Estimates for ideal, clean interfaces

We ran estimated r2SCAN+rVV10 on the TaB2 (0001)/Hf2Si (211) interface and found that its work of interfacial separation is 4.84 J m⁻². We ran estimated r2SCAN+rVV10 on the fcc Co (111)/TiSe2 (0001) interface and found that its work of interfacial separation is 1.36 J m⁻².